{"compound": "Fe50W10B40 glass", "method": "ML-r2SCAN meta-GGA", "remark": "a learned potential made the glass", "dens. [g/cm^3]": 8.8}
{"compound": "48.7Ga2O3·29.1ZnO·12Ta2O5·10.3In2O3 glass", "method": "ML-r²SCAN+rVV10", "remark": "a learned potential made the glass", "dens. [g/cm^3]": 6.0}
{"compound": "47.9Ta2O5·29.1WO3·12Al2O3·11.1La2O3 glass", "method": "ML-r²SCAN+rVV10", "remark": "a learned potential made the glass", "dens. [g/cm^3]": 6.6}
{"compound": "Fe54Nb17Co11B18 glass", "method": "ML-r2SCAN meta-GGA", "remark": "a learned potential made the glass", "dens. [g/cm^3]": 7.8}
{"compound": "Co92La8 glass", "method": "ML-r2SCAN meta-GGA", "remark": "a learned potential made the glass", "dens. [g/cm^3]": 8.4}
{"compound": "amorphous Ta57Hf19Y15C9 oxide", "method": "ML-r²SCAN+rVV10", "remark": "a learned potential made the glass", "dens. [g/cm^3]": 7.4}
{"compound": "amorphous As41Al20Sb7Te32", "method": "ML-r²SCAN+rVV10", "remark": "a learned potential made the glass", "dens. [g/cm^3]": 5.0}
{"compound": "amorphous Ge51In6Te43", "method": "ML-r²SCAN+rVV10", "remark": "a learned potential made the glass", "dens. [g/cm^3]": 5.6}